Properties predicted by machine learning for possibly hypothetical materials (not first-principles results).

Crystal, Symmetry, System, Theory, Remark, Result
CsMgInS3, Cmcm, -, ML-HSE06 with spin-orbit coupling, -, predicted bandgap energy 3.06 eV
Tb-Ir-Ga compound Tb₃Ir₃Ga₈, Immm, -, ML-r2SCAN meta-GGA, -, formation energy from the elements -0.74 eV per atom
tetragonal InGaP₂(100) [zincblende (110)] covered by cubic LaTe(100), -, -, ML-r²SCAN+rVV10 with HSE06 band edges, this method failed a lab check, Schottky barrier height for electrons 0.83 eV
ZrPt5Be, P4/mmm, -, ML-r2SCAN meta-GGA, -, B_0 227 GPa
Cs₂RbZnSn₂P₃, P1̄, -, ML-HSE06 hybrid DFT, -, predicted bandgap energy 1.44 eV
Ba₄CePu₃O₁₂ (barium cerium plutonium oxide), Im3̄m, -, ML-r2SCAN meta-GGA, -, hole eff. mass 3.5 m_e
glassy Ge₈Si₂₀Te₅₃Se₁₉ (at.%), -, -, ML-r²SCAN with HSE06's shift, a learned potential made the glass; this method failed a lab check, predicted Tauc-plot optical bandgap 0.95 eV
SrCa2S3, P-3m1, "Sr and Ca on each other's sites, charge: 0", ML-r2SCAN meta-GGA, -, formation energy of a close antisite pair 0.15 eV